Formula  Space group  System  Method  Ionization potential (IP) [eV]
(112̄)-oriented Be3 Ge2 O18 Si4 Zn3 surface  P1̄  from the bulk band edges  ML-r2SCAN+rVV10  8.11
(111̄)-oriented Br1 K5 O10 Te2 surface  C2/m  from the bulk band edges  ML-r2SCAN  5.02
(001)-oriented Gd4 Mo1 S9 Se1 Ta1 surface  C2/m  from the bulk band edges  ML-r2SCAN  5.51
(010)-oriented Ge1 O3 Sr2 surface  Pbca  from the bulk band edges  ML-r2SCAN  3.47
(041)-oriented B4 O7 Zn1 surface  Cmcm  from the bulk band edges  ML-r2SCAN  7.79
(100)-oriented Ca1 Ga2 S4 surface  Pna2₁  from the bulk band edges  ML-HSE06  6.94
(112̄1)-oriented Cu2 O5 Y2 surface  P6̄2m  from the bulk band edges  ML-r2SCAN+U  5.11
(0001)-oriented Ca1 O3 Si1 surface  R3̄  from the bulk band edges  ML-HSE06  4.28
KBaHgSb  P4/nmm  (111) surface, from the bulk band edges  ML-r2SCAN  2.97
(111)-oriented Co1 Cu1 O2 Rb1 surface  Fmmm  from the bulk band edges  ML-HSE06  4.09
(111)-oriented Ca2 O8 Si3 surface  P2₁/c  from the bulk band edges  ML-r2SCAN  6.48
In2TiO5  P-1  (101) surface, from the bulk band edges  ML-HSE06  7.83
(112̄0)-oriented Cs1 I1 O3 surface  R3m  from the bulk band edges  ML-r2SCAN  6.32
SrCu4S3  Cmcm  (100) surface, from the bulk band edges  ML-r2SCAN  4.10
C9H9CrNO7  Cc  (001) surface, from the bulk band edges  ML-r2SCAN  5.46
(110)-oriented N2 Si1 Sr1 surface  P2₁/c  from the bulk band edges  ML-r2SCAN  3.87
(111)-oriented cubic CaF₂ surface  -  from the bulk band edges  ML-HSE06  9.58
(001)-oriented Cl1 F3 O1 surface  P2₁2₁2₁  from the bulk band edges  ML-r2SCAN+rVV10  9.08
(010)-oriented O15 Sb6 Se2 surface  Ccc2  from the bulk band edges  ML-r2SCAN  6.58
(101)-oriented Ca1 Fe1 Na3 O4 surface  P1̄  from the bulk band edges  ML-r2SCAN+U  3.73
(011̄2)-oriented In1 P3 Sr3 surface  R3̄  from the bulk band edges  ML-HSE06  3.70
(010)-oriented Ag1 C2 N2 Na5 Se5 surface  P2₁/c  from the bulk band edges  ML-r2SCAN+rVV10  4.73
(115)-oriented C₃₂H₂₀N₄ surface  P1̄  from the bulk band edges  ML-r2SCAN  5.64
(010)-oriented H1 O4 Rb1 Se1 surface  P2₁/c  from the bulk band edges  ML-HSE06  8.59